ML estimates

ML-DFT-r2SCAN run on Sr2Fe3PtSn4 [P-4m2] finished: plasma frequency = 2.16 eV
ML-DFT-r2SCAN run on Sc3BiSb2 [Immm] finished: plasma frequency = 2.62 eV